README: all listed values are machine-learned estimates of what the stated method would give and should not be cited as calculations or measurements. Some random noise has been added.

[surrogate r2SCAN] The segregation energy (minimum dopant energy over interface sites minus its energy within the semiconductor) for interstitial Zr at the plane of contact between YGa6 and Si(001) (remark: an idealized interface) is about -2.00 eV.
For interstitial B adjacent to the Ag-on-Ge substitution in Ge (Fd-3m), we find the surrogate HSE06 pair binding strength (energy by which the neutral pair lies below its separate neutral constituents) to be 2.3 eV.
The surrogate HSE06 defect-defect binding energy for a single Zr interstitial paired with P occupying one Te site at nearest-neighbour distance in zinc-blende ZnTe (remark: all defects neutral) is about 2.19 eV.
The interface segregation energy that surrogate r2SCAN assigns to a substitutional Zn atom placed at the Hf2Au (relaxed from COD 1510176)-on-SiGe(110) interface (remark: an idealized interface) is -1.69 eV.
Entry for substitutional Ga on the Ge site in the interfacial region of MoSi2/Ge(110) (remark: an idealized interface): surrogate r2SCAN interface segregation energy (lowest-energy interface site minus semiconductor bulk site) = about -0.19 eV.
Here the relaxed separation work (lower of the values for leaving the impurity on the film or on the substrate) for the Mo(110)-on-TaN-ended Ta2N(11-21) (ε-Fe2N structure) interface carrying N at an areal density of 4.9 nm^-2 (remark: not checked against measurements) is given by surrogate r2SCAN as 3.8 J/m².
